# ML estimates for known or invented materials (not simulated directly)

Formula, Symmetry, Method, Result
Mn2Hg2TeMo6, "P4/nmm, tetragonal", ML-DFT (r2SCAN), modulus of rigidity (G) 37.5 GPa
LuSb2O4Cl, "P4/mmm, tetragonal", ML-hybrid DFT (HSE06), estimated energy gap 1.74 eV